Rough figures, taken from calculations and perturbed at random.

For the metastable (0/+) defect level below the bottom of the conduction band for F_O–S_O in alpha-quartz silicon(IV) oxide (P3221) (remark: F_O–S_O(+1) has rearranged away from the named sites), the approximate HSE06 value is 2.8 eV.
The approximate r2SCAN+rVV10 with HSE06 band edges number for the Ev(In2Se3-oct) - Ev(CdPSe3) of 1L-CdPSe3/1L-In2Se3-oct (remark: this method failed a lab check: barrier for holes) is about -0.50 eV.
Property: Ec(CuGaS2) - Ec(Lu2WO6); system: I-42d CuGaS2(110) on P2/c Lu2WO6(001); approximate r2SCAN+rVV10 with HSE06 band edges value: about 0.1 eV.
The entry for interfacial Mn occupying Al or Ga lattice sites in the Al0.25Ga0.75As/GaAs(001) heterostructure (1.56 × 10¹⁴ atoms per square centimeter) records the approximate r2SCAN partitioning energy (bulk Al0.25Ga0.75As minus bulk GaAs) as about 0.0 eV.
Estimated E_seg relative to the bulk for Ga for Si in plane 2 (site 4, with 1 Ti and 4 Si as neighbours) at a contact of amorphous Ti0.50Si0.50 on Si, sample 15 (approximate r2SCAN (Ansatz, on VASP's structure)): about -1.0 eV.
